Machine-learning estimates, not calculations

crystal	method	remark	work per unit area to separate the interface into two free surfaces [J/m^2]
P4/mmm TiAl(101) on Pnma LaBO3(100)	ML-r²SCAN+rVV10	this method failed a lab check: work of separation	1.52
TaC(100)/TiTc(110) junction	ML-r²SCAN+rVV10	-	3.84
Nb(110)/MgSe₂(110) junction	ML-r²SCAN+rVV10	this method failed a lab check: work of separation	3.42
TiRu(100)/hexagonal BN(0001) junction	ML-r²SCAN+rVV10	this method failed a lab check: work of separation	1.32